Formula & Functional & Remark & ΔEc (second layer relative to the first layer) [eV] \\
\hline
In0.75Ga0.25As/gallium antimonide, strained to In0.9375Al0.0625As (001) & ML-HSE06 + spin-orbit coupling & this method failed a lab check & 0.9 \\
In0.1875Al0.0625Ga0.75As/AlAs0.5625P0.4375, strained to GaP (001) & ML-HSE06 + spin-orbit coupling & this method failed a lab check & -0.3 \\
In0.0625Al0.0625Ga0.875Sb/indium arsenide, strained to InAs (001) & ML-HSE06 + spin-orbit coupling & this method failed a lab check & -0.9 \\
cadmium selenide/In0.125Al0.875As0.5Sb0.5, strained to CdSe0.5Te0.5 (110) & ML-HSE06 + spin-orbit coupling & this method failed a lab check & 0.9 \\
Ge/Hg0.3125Zn0.6875Se on MgS0.1875Se0.8125(001) & ML-HSE06 + spin-orbit coupling & this method failed a lab check & -0.2 \\
Si0.90625Ge0.09375/Si0.625Ge0.375 on Si(110) & ML-HSE06 + spin-orbit coupling & this method failed a lab check & 0.1 \\
In0.125Al0.875As0.75P0.25/Zn0.4375Cd0.1875Mg0.375S, strained to InP (110) & ML-HSE06 + spin-orbit coupling & this method failed a lab check & -0.3 \\
Al0.5Ga0.5As/In0.625Al0.375As on InP(001) & ML-HSE06 + spin-orbit coupling & this method failed a lab check & -0.4 \\
In0.4375Ga0.5625As/InAs0.8125P0.1875, strained to In0.25Al0.75As (001) & ML-HSE06 + spin-orbit coupling & this method failed a lab check & -0.1 \\
gallium antimonide/In0.875Al0.125As0.875Sb0.125, strained to InP (110) & ML-HSE06 + spin-orbit coupling & this method failed a lab check & -0.6 \\
Si0.71875Ge0.28125/Si0.53125Ge0.46875, strained to Si (001) & ML-HSE06 + spin-orbit coupling & this method failed a lab check & 0.1 \\
In0.1875Al0.8125Sb/In0.1875Al0.8125As0.5625Sb0.4375 on In0.75Al0.25As(110) & ML-HSE06 + spin-orbit coupling & this method failed a lab check & 0.1 \\
AlAs0.5Sb0.5/ZnS0.5625Te0.4375, strained to GaAs (001) & ML-HSE06 + spin-orbit coupling & this method failed a lab check & 0.2 \\
Al0.5625Ga0.4375As0.6875Sb0.3125/In0.3125Ga0.6875As0.9375P0.0625, strained to ZnSe (001) & ML-HSE06 + spin-orbit coupling & this method failed a lab check & -0.6 \\
In0.875Al0.125P/Hg0.6875Cd0.3125Se, strained to GaSb (001) & ML-HSE06 + spin-orbit coupling & this method failed a lab check & -1.0 \\
InP/In0.1875Ga0.8125P on GaAs(001) & ML-HSE06 + spin-orbit coupling & this method failed a lab check & 0.4 \\
Si0.59375Ge0.40625/Si on Al0.0625Ga0.9375As(001) & ML-HSE06 + spin-orbit coupling & this method failed a lab check & -0.3 \\
In0.5Al0.5P/AlAs0.875P0.125 on GaAs(001) & ML-HSE06 + spin-orbit coupling & this method failed a lab check & -0.1 \\
Al0.125Ga0.875As0.5625Sb0.4375/GaAs0.5Sb0.5, strained to InP (110) & ML-HSE06 + spin-orbit coupling & this method failed a lab check & 0.0 \\
Hg0.5625Zn0.3125Cd0.125S0.125Se0.875/ZnS on InP(110) & ML-HSE06 + spin-orbit coupling & this method failed a lab check & 0.9 \\
CdS0.25Se0.0625Te0.6875/Zn0.1875Cd0.4375Mg0.375Te, strained to MgSe0.3125Te0.6875 (110) & ML-HSE06 + spin-orbit coupling & this method failed a lab check & 0.8 \\
In0.75Al0.25As0.1875P0.8125/Si0.4375Ge0.5625, strained to Zn0.875Cd0.125Se (001) & ML-HSE06 + spin-orbit coupling & this method failed a lab check & -0.3 \\
Zn0.4375Mg0.5625Se/In0.4375Al0.5625As0.875Sb0.125, strained to GaSb (110) & ML-HSE06 + spin-orbit coupling & this method failed a lab check & -0.2 \\
In0.25Ga0.75P/GaAs0.8125P0.1875, strained to Si (001) & ML-HSE06 + spin-orbit coupling & this method failed a lab check & 0.0 \\